Properties predicted by machine learning for possibly hypothetical materials (not calculations).

Within ML-DFT-r2SCAN, the Y3Ge5–InGaAs2 (001) interface is found to have an interface energy of -0.19 J m-2.

the TiRe–AlGaSb2 (001) interface was studied in ML-DFT-r2SCAN, where its interface energy equals 0.47 J m-2.

Ta5B6 on O-terminated diamond(111) was studied in ML-DFT-r2SCAN, where its interface energy equals -4.66 J m-2.

the Hf3Rh5–3C-SiC (110) interface was studied in ML-DFT-r2SCAN, where its interface energy equals 1.84 J m-2.

Within ML-DFT-r2SCAN, the Nb6C5–AlAs (110) interface is found to have an interface energy of 1.41 J m-2.

Within ML-DFT-r2SCAN, Rh2Si on 6H-SiC(0001) is found to have an interface energy of 1.39 J m-2.

Within ML-DFT-r2SCAN, TiB2 on GaAs(110) is found to have an interface energy of 2.12 J m-2.

the ScCo–O-terminated diamond (100) interface was studied in ML-DFT-r2SCAN, where its interface energy equals -5.93 J m-2.

the La3In–GaAs (100) interface was studied in ML-DFT-r2SCAN, where its interface energy equals -2.50 J m-2.

Within ML-DFT-r2SCAN, the MgRh–ZnTe (110) interface is found to have an interface energy of 0.18 J m-2.

Yb3Si5 on InAlP2(110) was studied in ML-DFT-r2SCAN, where its interface energy equals -0.04 J m-2.

Within ML-DFT-r2SCAN, the ZrMo2–4H-SiC (0001) interface is found to have an interface energy of 0.44 J m-2.

CuAl2 on Ge(001) was studied in ML-DFT-r2SCAN, where its interface energy equals 0.93 J m-2.

the Ni2Ge–AlN (000-1) interface was studied in ML-DFT-r2SCAN, where its interface energy equals 2.18 J m-2.

the AuCu–InAs (110) interface was studied in ML-DFT-r2SCAN, where its interface energy equals 0.67 J m-2.

Within ML-DFT-r2SCAN, the Ta2AlC–6H-SiC (000-1) interface is found to have an interface energy of 0.50 J m-2.

the HfC–β-Ga2O3 (010) interface was studied in ML-DFT-r2SCAN, where its interface energy equals -0.31 J m-2.

the RuB2–CdSe (0001) interface was studied in ML-DFT-r2SCAN, where its interface energy equals 1.52 J m-2.

the TiAl3–AlP (001) interface was studied in ML-DFT-r2SCAN, where its interface energy equals 1.10 J m-2.

the Co2Si–InP (100) interface was studied in ML-DFT-r2SCAN, where its interface energy equals 1.22 J m-2.

Zr2Ni on AlN(000-1) was studied in ML-DFT-r2SCAN, where its interface energy equals 1.41 J m-2.

Within ML-DFT-r2SCAN, the ZrOs2–SiGe (110) interface is found to have an interface energy of 0.34 J m-2.

Within ML-DFT-r2SCAN, the HfGa2–AlN (10-10) interface is found to have an interface energy of 2.03 J m-2.

the Mg5Ga2–BAs (110) interface was studied in ML-DFT-r2SCAN, where its interface energy equals 0.59 J m-2.